Surrogate-model predictions

Pm-3m TmIn3(100) on I4/mcm Fe2B(001) was studied in ML-estimated r²SCAN+rVV10, where its work of separation equals 3.07 J/m². Within ML-estimated r²SCAN+rVV10, Li2Te(111) (Fm-3m) with a CdCl2(0001) (R-3m) overlayer is found to have a work of separation of 0.19 J/m². Within ML-estimated r²SCAN+rVV10, CuAlSe2(110) (I-42d) with a SrSn(111) (Cmcm) overlayer (remark: this method failed a lab check: work of separation) is found to have a work of separation of 1.07 J/m². Within ML-estimated r²SCAN+rVV10, CdGeAs2(110) (I-42d) with a LaSn3(110) (Pm-3m) overlayer (remark: this method failed a lab check: work of separation) is found to have a work of separation of 1.12 J/m². Cmcm TaB(111) on C2/m TaAs2(20-1) was studied in ML-estimated r²SCAN+rVV10, where its work of separation equals 2.89 J/m². CoAl(110) on WO3(010) (monoclinic tungsten trioxide structure) was studied in ML-estimated r²SCAN+rVV10 (remark: this method failed a lab check: a work of adhesion's change between two substrates), where its work of separation equals 1.03 J/m². Within ML-estimated r²SCAN+rVV10, Ir2P(100) (Fm-3m) with a TiGa3(101) (I4/mmm) overlayer is found to have a work of separation of 4.77 J/m². TiGa3(101) (I4/mmm) with a Bi2Ru2O7(111) (Fd-3m) overlayer was studied in ML-estimated r²SCAN+rVV10, where its work of separation equals 2.59 J/m². RbO(001) (Immm) with a ZnFe2O4(110) (Fd-3m) overlayer was studied in ML-estimated r²SCAN+rVV10, where its work of separation equals 0.85 J/m². Within ML-estimated r²SCAN+rVV10, the delafossite-type PdCoO2(01−11)/Mg(0001) interface (remark: this method has passed no lab check, and failed one on pairs that react) is found to have a work of separation of 3.2 J/m². YScO3(100) (Pnma) with a LiGa(110) (Fd-3m) overlayer was studied in ML-estimated r²SCAN+rVV10 (remark: this method failed a lab check: work of separation), where its work of separation equals 1.06 J/m². ZnTiO3(0001) (R-3) with a W(110) (Im-3m) overlayer was studied in ML-estimated r²SCAN+rVV10 (remark: this method failed a lab check: work of separation), where its work of separation equals 1.66 J/m². C2/m Ni3Sn4(100) on Pnma TcP3(100) was studied in ML-estimated r²SCAN+rVV10 (remark: this method failed a lab check: work of separation), where its work of separation equals 2.73 J/m². CuInS2(101) (I-42d) with a Pt(110) (Fm-3m) overlayer was studied in ML-estimated r²SCAN+rVV10 (remark: this method failed a lab check: work of separation), where its work of separation equals 2.25 J/m². GeTe(110) (Fm-3m) with a CoGa(110) (Pm-3m) overlayer was studied in ML-estimated r²SCAN+rVV10 (remark: this method failed a lab check: work of separation), where its work of separation equals 1.86 J/m². ZnGeAs2(110) (I-42d) with a ThTe(110) (Pm-3m) overlayer was studied in ML-estimated r²SCAN+rVV10 (remark: this method failed a lab check: work of separation), where its work of separation equals 1.71 J/m².